Wherever a method is named below, the value is a machine-learned estimate of what it would give, not a calculation or measurement. Some random noise has been added.

As for an oxygen-for-phosphorus substitution complexed with interstitial iron (O$_{P}$–Fe$_{i}$) in zinc-blende gallium phosphide (#216), the pairing energy for neutral defects (isolated defects minus complex) with surrogate hybrid DFT (HSE06) comes out at about 1.3 eV.
Density functional theory with surrogate DFT (r2SCAN) puts the segregation energy (best interface site versus semiconductor bulk, negative values favour pile-up) for Zn substituting for Si at the junction of CuGa₂ and Si(111) (remark: an idealized interface) at -1.02 eV.
For the interface between Ag(001) and Mo₂N(001) (anti-anatase type) containing a sheet density of 9.7e14 Si atoms per cm² (remark: this method has passed no lab check, and failed one on pairs that react), we find the surrogate r²SCAN+rVV10 work of separation (relaxed separated slabs minus the joined interface, per unit area, with the impurity on its preferred side) to be 1.9 J/m².
According to surrogate DFT (r2SCAN), the interfacial dopant segregation energy for N at a site normally held by Si in the interfacial region of Ca₂N (relaxed from COD 2200084)/Si(111) (remark: an idealized interface) equals -2.1 eV.
If surrogate DFT (r2SCAN) is used for the Nb_i defect at the plane of contact between Al₀.₆Nd₀.₄O₁.₅ and Si(100) (remark: an idealized interface; a learned potential made the glass), the resulting segregation energy is -0.7 eV.
According to surrogate DFT (r2SCAN), the interfacial work of separation for Mg(0001) on Ti₂N(111) (anti-rutile type) with 1.14 ML of Mn where the two meet (remark: not checked against measurements) equals 2.8 J/m².
Property: vacancy-dopant cluster binding energy (amount by which the neutral cluster lies below all its isolated neutral parts); system: a complex of one vacancy and two Al and two In on adjoining lattice sites in Ge; surrogate hybrid DFT (HSE06) value: about 3.2 eV.
Density functional theory with surrogate hybrid DFT (HSE06) puts the total binding energy (fully separated minus clustered, neutral charge states throughout) for a vacant site bordered by one As and one B in substitutional positions in diamond-cubic Ge (Fd-3m) at 1.6 eV.
For a system consisting of a vacancy of O next to Br on O's site in α-quartz SiO2 (P3221), the surrogate hybrid DFT (HSE06) complex binding energy for neutral pair from neutral constituents (energy released on pairing) is 1.66 eV.
Modelling the Mo interstitial located at the Ge(100)/Ca boundary (remark: an idealized interface) with surrogate DFT (r2SCAN), one finds that the segregation energy (minimum dopant energy over interface sites minus its energy within the semiconductor) is -2.6 eV.
The surrogate DFT (r2SCAN) value of the bulk-to-interface transfer energy (dopant energy at the best interface site minus that in the semiconductor) for an extra H atom between lattice sites where NbGe₂ meets SiGe(110) (remark: an idealized interface) is -1.1 eV.
Q: What is the surrogate hybrid DFT (HSE06) complex binding energy (neutral defects, positive = bound) for a complex of a substitutional scandium dopant and a substitutional indium dopant in silicon-I? A: about 0.7 eV.
We consider interstitial Ag next to interstitial Zr in ZnTe (F-43m), for which the surrogate hybrid DFT (HSE06) E$_b$ (positive if bound) for neutral pair from neutral constituents is about 0.5 eV.
The surrogate DFT (r2SCAN) prediction for the film-substrate work of separation (including relaxation, with the impurity remaining on the surface where it is more stable) of HfO₂(101) (tetragonal zirconia structure) coated with Re(0001), with H impurities at 1.3e15 cm⁻² at the boundary (remark: not checked against measurements) is about 0.1 J/m².
